At the ML-r2SCAN+rVV10 with HSE06 band edges level, an AlB2-type yttrium disilicide (10$\bar{1}$0) contact to tetragonal copper cadmium germanium selenide (001) (remark: this method failed a lab check) shows a Φ$_{Bn}$ of 0.1 eV.
At the ML-r2SCAN with HSE06's shift level, melt-quenched amorphous (ZrO$_2$)$_{0.455}$(TiO$_2$)$_{0.286}$(HfO$_2$)$_{0.201}$(Ta$_2$O$_5$)$_{0.058}$ (remark: a learned potential made the glass; this method failed a lab check) shows a predicted optical gap E$_{opt}$ from Tauc extrapolation of 4.4 eV.
At the ML-r2SCAN meta-GGA level, calcium monosilicide on a germanium (110) substrate shows an interface energy per unit area of 0.0 J m⁻².
At the ML-r2SCAN+rVV10 level, melt-quenched amorphous Sc$_{0.78}$P$_{0.22}$O$_{1.21}$N$_{0.34}$ (remark: a learned potential made the glass) shows a mass density of 3.6 g/cm3.
At the ML-r2SCAN meta-GGA level, an amorphous SiO$_2$–HfO$_2$ dielectric stack incorporating a layer of Nb–Pm–O with cation fractions of 75% Nb and 25% Pm (remark: a learned potential made the glass; this method failed a lab check; the HfO2 is largely crystalline) shows a threshold voltage shift of -0.23 V.
At the ML-r2SCAN meta-GGA level, MgPd$_2$ (P6/mmm, no. 191) shows an electron-phonon resistivity at 300 K of 5 μΩ·cm.
At the ML-r2SCAN+rVV10 level, Al$_4$N$_5$Na$_2$Th$_4$ (P$\bar{3}$m1, no. 164) shows a predicted bandgap of 0.0 eV.
At the ML-r2SCAN, quasi-harmonic to first order level, Dy$_2$Hf$_6$N$_5$ (C2/m, no. 12) shows an average linear CTE at 300 K (r2SCAN) of 6 10⁻⁶/K.
According to ML-r2SCAN+rVV10, orthorhombic silver selenate (001) with an antifluorite beryllium carbide (111) overlayer (remark: this method failed a lab check) has an ideal work of separation (W$_{sep}$) of 1.7 J m⁻².
According to ML-r2SCAN meta-GGA, an amorphous SiO$_2$–HfO$_2$ dielectric stack incorporating a layer of Ac–Ra–O with cation fractions of 50% Ac and 50% Ra (remark: a learned potential made the glass; this method failed a lab check; the HfO2 is largely crystalline) has a threshold voltage shift of -0.86 V.
According to ML-r2SCAN meta-GGA, AgC$_8$V$_{15}$ (C222$_1$, no. 20) has a K$_0$ of 236 GPa.
At the ML-r2SCAN+rVV10 level, GdK$_3$P$_2$ (R32, no. 155) shows an electron effective mass of 0.6 m_0.
According to ML-r2SCAN meta-GGA, the B$_2$CoTa(100) surface (Pnma, no. 62) has an electron work function of 4.3 eV.
At the ML-r2SCAN meta-GGA level, nickel monoaluminide on a boron phosphide (110) substrate shows an interface energy per unit area of 2.0 J m⁻².
At the ML-HSE06 hybrid DFT level, BrH$_2$HoO$_2$ (P2$_1$/m, no. 11) shows a high-frequency dielectric constant of 3.5.
At the ML-r2SCAN meta-GGA level, BaO$_6$SrThZr (P2$_1$, no. 4) shows a high-frequency dielectric constant of 4.2.
At the ML-r2SCAN meta-GGA level, ordered Ca$_{0.75}$Ba$_{0.25}$Fe$_2$ (R3m, no. 160) shows a K$_0$ of 58 GPa.
According to ML-HSE06 hybrid DFT, the Ag$_2$BeS$_4$Si(100) surface (I$\bar{4}$, no. 82) (from the bulk band edges) has an ionization energy of 7.1 eV.
At the ML-r2SCAN+rVV10 level, ordered Cd$_{0.5}$Zn$_{0.5}$S (Cm, no. 8) shows a K$_0$ of 71 GPa.
At the ML-r2SCAN meta-GGA level, the C$_7$Ti$_2$V$_4$W(01$\bar{1}$2) surface (R$\bar{3}$m, no. 166) shows an electron work function of 4.1 eV.
According to ML-r2SCAN meta-GGA, Ba$_2$LiNi$_4$O$_{24}$P$_4$TlW$_2$ (R3, no. 146) has a predicted bandgap of 1.8 eV.
At the ML-r2SCAN meta-GGA level, the Ni$_2$O$_9$Sr$_3$Ta(100) surface (I4/m, no. 87) shows an electron work function of 5.8 eV.
According to ML-r2SCAN meta-GGA, CrCu$_6$Ta (P4/mmm, no. 123) has a modulus of elasticity in shear of 62 GPa.
At the ML-r2SCAN+U level, RbTa(C$_2$O$_4$)$_2$·2H$_2$O (C2/m, no. 12) shows a modulus of elasticity in shear of 11 GPa.
At the ML-r2SCAN+rVV10 level, monolayer WSSe (Se side down) on Ir(100) shows an unrelaxed work of separation W$_{sep}$ of 1.4 J m⁻².
At the ML-r2SCAN+rVV10 level, face-centered cubic silver (110) with a tetragonal tin (101) overlayer (remark: this method failed a lab check) shows an ideal work of separation (W$_{sep}$) of 1.7 J m⁻².
At the ML-HSE06 hybrid DFT level, the ordered Cd$_{0.25}$Zn$_{0.75}$Te(010) surface (Pmn2$_1$, no. 31) (from the bulk band edges) shows an ionization energy of 5.6 eV.
At the ML model of the study of adsorption in HSE06 (starting from r2SCAN's structures) level, the Dy$_2$Tb$_3$Te$_6$(100) surface (C2/m, no. 12) shows an adsorption energy E$_{ads}$ of O at the HSE06 level of -1.2 eV.
According to ML-r2SCAN+rVV10, P63/mmc WB2(0001) on Fm-3m CaSe(100), fit 2 (remark: this method failed a lab check) has an ideal work of separation (W$_{sep}$) of 1.3 J m⁻².
At the ML-r2SCAN+rVV10 with HSE06 band edges level, C on the P site in As$_3$PSn$_2$Zn$_2$ (C2, no. 5) (remark: further charges may be stable) shows an ε(-/0) − E$_v$ of 0.0 eV.
At the ML-r2SCAN+rVV10 level, the Cl$_3$HSr(010) surface (Pmc2$_1$, no. 26) (from the bulk band edges) shows an ionization energy of 7.9 eV.
At the ML-r2SCAN meta-GGA level, Co$_4$Ge$_3$Mg (Im$\bar{3}$m, no. 229) shows a modulus of elasticity in shear of 78 GPa.